Task: estimate the ML-PBEsol result for LiCaIn3Al4 (P4/mmm).
Answer: bulk modulus 51.7 GPa

Q: What does ML-r2SCAN give for YLa4Ag5 (P4/mmm)?
A: The bulk modulus is 58 GPa.

Task: estimate the ML-r2SCAN result for KZnBr3 (P4/mbm).
Answer: bulk modulus 17.8 GPa

Task: estimate the ML-r2SCAN result for YScAl2O6 (I41/a).
Answer: bulk modulus 184 GPa

Q: What does ML-r2SCAN give for Y2Sc2BiP (P3m1)?
A: The bulk modulus is 67 GPa.

Q: What does ML-r2SCAN give for Li2PtO2 (Immm)?
A: The bulk modulus is 106 GPa.

Task: estimate the ML-r2SCAN result for Ag2Pd2O7 (Fd-3m).
Answer: bulk modulus 177 GPa

Q: What does ML-r2SCAN+rVV10 give for Sn2TeSe (P21/m)?
A: The bulk modulus is 28.8 GPa.

Q: What does ML-r2SCAN give for K6Mg2Mn8S13 (R-3m)?
A: The bulk modulus is 46.3 GPa.

Q: What does ML-r2SCAN give for Ir32ZnAl31 (R3m)?
A: The bulk modulus is 249 GPa.

Q: What does ML-r2SCAN give for Cd2ZnInGaAs2Se2S (Cm)?
A: The bulk modulus is 59 GPa.

Q: What does ML-r2SCAN give for Li3Mg2PdO6 (C2/m)?
A: The bulk modulus is 113 GPa.

Task: estimate the ML-r2SCAN result for Mg4Pd2AlSi (P-6m2).
Answer: bulk modulus 88 GPa

Q: What does ML-r2SCAN give for Hf3Mn4CdSe12 (P2/m)?
A: The bulk modulus is 44.9 GPa.

Task: estimate the ML-r2SCAN result for Sc2AgAl (Fm-3m).
Answer: bulk modulus 85 GPa

Task: estimate the ML-r2SCAN result for LaInS3 (P21/m).
Answer: bulk modulus 58 GPa

Task: estimate the ML-PBEsol result for Y2Ga2Si9Ru4 (P3).
Answer: bulk modulus 147 GPa

Q: What does ML-r2SCAN give for Ti9Zn2Ga (P4/mmm)?
A: The bulk modulus is 113 GPa.

Task: estimate the ML-r2SCAN+rVV10 result for AlGe3N5 (Cm).
Answer: bulk modulus 174 GPa

Q: What does ML-r2SCAN+rVV10 give for Mn4Ga3Cu3Ni8 (Cmce)?
A: The bulk modulus is 170 GPa.

Task: estimate the ML-r2SCAN result for Na2BaSiO4 (I-42m).
Answer: bulk modulus 77 GPa

Q: What does ML-r2SCAN give for SrPr2Mo2Se2O6 (P-1)?
A: The bulk modulus is 118 GPa.

Task: estimate the ML-r2SCAN result for Cu2Ni4Ge2BPt9 (Cm).
Answer: bulk modulus 218 GPa

Task: estimate the ML-PBEsol result for Sc3MgFe2 (P4/mmm).
Answer: bulk modulus 78 GPa